- cerium zinc vanadium sulfide CeZn2VS6 (P-1), (001) slab, from the bulk band edges: ML-hybrid DFT (HSE06) ionization potential 6.37 eV
- AlCuNF (I-42d): ML-DFT (r2SCAN) effective mass of a hole (m*h) 2.68 mₑ
- Fr2CuCdF6 (P4/mmm): ML-DFT (r2SCAN) effective mass of a hole (m*h) 1.71 mₑ
- P-3m1 Sb2Te(0001) on P63/mmc PdTe(10-11): ML-r²SCAN+rVV10 (remark: this method failed a lab check) ideal work of separation (W_sep) 0.75 J/m2